Estimates, from a fitted model

The standard ML-estimated energy of formation of W2FeCl14 is -0.97 eV/at..

The standard ML-estimated elastic constant c13 of GaNO3 is 72 GPa.

The standard ML-estimated fundamental band gap of La0.08Y0.92O1.4H0.2 is 4.34 electronvolts.

The standard ML-estimated fundamental band gap of LiB15 is 1.28 electronvolts.

The standard ML-estimated transverse sound velocity v_T of LuMg3P3 is 3.05 km s⁻¹.

The standard ML-estimated fundamental band gap of Y0.95In0.05VSe2O8 is 2.74 electronvolts.

The standard ML-estimated bulk modulus of Ga5Cu6 is 99 GPa.

The standard ML-estimated direct gap of Ti3Bi2H18N3Cl9 is 3.5 electron volts.

The standard ML-estimated elastic constant C44 of CeSn2CS2 is 31.9 GPa.

The standard ML-estimated fundamental band gap of GeCl0.8Br3.2 is 3.81 electronvolts.

The standard ML-estimated energy of formation of Li4CeFeRu2O9 is -2.08 eV/at..

The standard ML-estimated Debye characteristic temperature of WSiRe is 250 K.

The standard ML-estimated c-axis lattice constant of NiIn1.75Al0.25S4 (I-42m) is 10.4 Å.

The standard ML-estimated Debye characteristic temperature of Li1.2Er0.8BaPb is 160 K.

The standard ML-estimated Debye characteristic temperature of Ti7Fe3Ir8 (P6/mmm) is 340 K.

The standard ML-estimated energy of formation of MnAgF4 is -2.21 eV/at..